Estimates for ideal, clean interfaces

Within surrogate r²SCAN+rVV10, Pm-3m TiIr3(111) on Fd-3m Pd13Te3(111) is found to have a work of separation W$_{sep}$ of 3.5 J m⁻².
Within surrogate r²SCAN+rVV10, Fd-3m HfW2(100) on P4/mmm BaNb7O9(001) is found to have a work of separation W$_{sep}$ of 2.36 J m⁻².
chalcopyrite MgGeP$_{2}$(101) on tetragonal AgAlS$_{2}$(101) was studied in surrogate r²SCAN+rVV10, where its work of separation W$_{sep}$ equals 1.21 J m⁻².
hexagonal Pt$_{2}$Si$_{3}$(10$\bar{1}$0) on fcc Rh(111) was studied in surrogate r²SCAN+rVV10, where its work of separation W$_{sep}$ equals 3.72 J m⁻².
Mn5Si3-type Y$_{5}$Si$_{3}$(0001) on cubic CdSe(111)A was studied in surrogate r²SCAN+rVV10 (remark: this method failed a lab check: work of separation), where its work of separation W$_{sep}$ equals 2.24 J m⁻².
P-6m2 TaN(10-10) on Fd-3m TiW(111) [bcc (111)] was studied in surrogate r²SCAN+rVV10, where its work of separation W$_{sep}$ equals 3.47 J m⁻².
Within surrogate r²SCAN+rVV10, orthorhombic Ag$_{2}$SO$_{4}$(011) on perovskite LaLuO$_{3}$(100) is found to have a work of separation W$_{sep}$ of 1.46 J m⁻².
Pnma ZrGe(001) on Fm-3m Pb(111) was studied in surrogate r²SCAN+rVV10, where its work of separation W$_{sep}$ equals 1.42 J m⁻².
Within surrogate r²SCAN+rVV10, hexagonal TaB$_{2}$(10$\bar{1}$1) on cubic BaZrO$_{3}$(100) (remark: this method failed a lab check: work of separation) is found to have a work of separation W$_{sep}$ of 1.43 J m⁻².
Within surrogate r²SCAN+rVV10, cubic RuGe(100) on rhombohedral BaGeF$_{6}$(01$\bar{1}$2) is found to have a work of separation W$_{sep}$ of 0.57 J m⁻².
P63mc AlN(10-10) on I41/amd CaCrO4(110) was studied in surrogate r²SCAN+rVV10, where its work of separation W$_{sep}$ equals 1.23 J m⁻².
P-62m TaN(11-20) on P4/mmm CoPt(100) was studied in surrogate r²SCAN+rVV10, where its work of separation W$_{sep}$ equals 2.87 J m⁻².